Estimates for ideal, clean interfaces

{"formula": "film of Pnnm Pd2B (010) on P63/m Si3N4 (10-10)", "xc": "ML-r2SCAN+rVV10", "remark": "this method failed a lab check: work of separation", "ideal work of separation [J/m2]": 2.08}
{"formula": "film of I41md NbP (103) on P-6m2 WC (10-10)", "xc": "ML-r2SCAN+rVV10", "ideal work of separation [J/m2]": 2.82}
{"formula": "C2/m Pt3Si(11-1) on Pmc21 InGaN2(010) [wurtzite (10-10)]", "xc": "ML-r2SCAN+rVV10", "remark": "this method failed a lab check: work of separation", "ideal work of separation [J/m2]": 2.81}
{"formula": "film of Fm-3m Pt (100) on Fd-3m LaRh2 (110)", "xc": "ML-r2SCAN+rVV10", "ideal work of separation [J/m2]": 4.02}